Surrogate-model predictions (not calculations).

When BiMgTe in R-3m is calculated with ML-r2SCAN, the plasma frequency is 1.6 eV.